Surrogate-model predictions

BN (F-43m), Cu on interstitial sites with charge +2, zinc-blende by surrogate r2SCAN -> kinetic barrier to long-range diffusion 1.08 eV
polar orthorhombic HfO2, +3 state of interstitial I by ML-estimated r2SCAN -> migration barrier 1.75 eV
HfSiO4, +3 state of W atom at an interstitial site, zircon-type by ML-estimated r2SCAN -> kinetic barrier to long-range diffusion 1.06 eV
Ge (Fd-3m), Au interstitial in the +1 charge state, diamond-cubic by estimated r2SCAN -> activation energy for migration 0.2 eV
C (Fd-3m), migration of interstitial Ru, diamond-cubic, charge +1 by ML-r2SCAN -> migration barrier 2.62 eV
AlN, mobile interstitial P, q = +1, wurtzite by ML-estimated HSE06 -> diffusion barrier 1.3 eV
ZrN (Fm-3m), Pd migration by the vacancy mechanism, rock-salt, on Zr's site, paired with a vacancy of Zr by surrogate r2SCAN -> migration energy 3.22 eV
cuprite Cu2O, Ni(i), q = +2 by ML-r2SCAN -> energy barrier for diffusion (excluding formation) 0.77 eV
carborundum (SiC) (F-43m), interstitial vanadium diffusion, 3C, charge state 0 by estimated DFT-r2SCAN -> migration barrier 2.34 eV
hexagonal La2O3, Cu interstitial with charge -1 by ML-estimated r2SCAN -> hopping barrier for long-range diffusion 0.74 eV
rhombohedral LaAlO3, interstitial vanadium diffusion, q = +5 by estimated r2SCAN -> migration barrier 2.51 eV
ZnS, W_int carrying total charge +4, zinc-blende by surrogate r2SCAN -> activation energy for migration 1.43 eV
ZrO2 (P21/c), Al migration by the interstitial mechanism, monoclinic, charge +1 by ML-predicted HSE06 -> long-range migration barrier 2.4 eV
rutile SnO2, interstitial Fe [+3] by ML-predicted r2SCAN -> migration enthalpy 0.54 eV
wurtzite BeO, +3 state of Ga in interstitial configuration by estimated HSE06 -> migration barrier 1.45 eV
zinc-blende ZnTe, interstitially diffusing Br [+1] by estimated HSE06 -> rate-limiting migration barrier 0.75 eV
TiO2 (I41/amd), Zn_Ti with a neighbouring V_Ti, q = -6, anatase by surrogate r2SCAN -> migration enthalpy 2.04 eV
LiTaO3 (R3c), mobile interstitial S carrying total charge +2, rhombohedral by ML-r2SCAN -> kinetic barrier to long-range diffusion 1.13 eV
TiC (Fm-3m), Li_C bound to a nearest-neighbour C vacancy, rock-salt by ML-r2SCAN -> kinetic barrier to long-range diffusion 4.29 eV
WSe2 (P63/mmc), Ti interstitial in charge state +2, bulk 2H by estimated r2SCAN -> migration barrier 1.49 eV
Sc2O3 (Ia-3), Sb migration by the interstitial mechanism, bixbyite, charge -1 by ML-predicted HSE06 -> migration barrier 1.25 eV
CdTe, Sr substituting Cd and migrating via a Cd vacancy with charge -2, zinc-blende by ML-HSE06 -> diffusion barrier 1.51 eV
MoS2, 0 state of O atom at an interstitial site, bulk 2H by estimated r2SCAN -> hopping barrier for long-range diffusion 1.42 eV
Ga2O3, N_i in charge state 0, β-phase by estimated r2SCAN -> rate-limiting migration barrier 1.09 eV
CaF2 (Fm-3m), S migration by the vacancy mechanism, fluorite-type, on F's site, paired with a vacancy of F, charge -2 by ML-predicted r2SCAN -> activation energy for migration 3.15 eV
WS2 (P63/mmc), I migration by the interstitial mechanism, bulk 2H, charge -1 by ML-r2SCAN -> energy barrier for diffusion (excluding formation) 1.06 eV
quartz-type GeO2, Cr atom at an interstitial site, q = +1 by ML-estimated HSE06 -> migration enthalpy 0.26 eV
wurtzite GaN, Sn on interstitial sites in the 0 charge state by ML-estimated r2SCAN -> migration energy 1.28 eV
ZnO (P63mc), Y hopping via vacancies, wurtzite, on Zn's site, paired with a vacancy of Zn, charge -1 by surrogate r2SCAN -> activation energy for migration 1.28 eV
InGaAs2 (P-4m2), Hf migration by the interstitial mechanism, ordered zinc-blende, charge 0 by surrogate r2SCAN -> rate-limiting migration barrier 1.08 eV
rock-salt TaC, Ni_Ta bound to a nearest-neighbour Ta vacancy by surrogate r2SCAN -> migration energy 4.08 eV
ZnSe (F-43m), Ge_i in charge state -2, zinc-blende by surrogate r2SCAN -> activation energy for migration 1.02 eV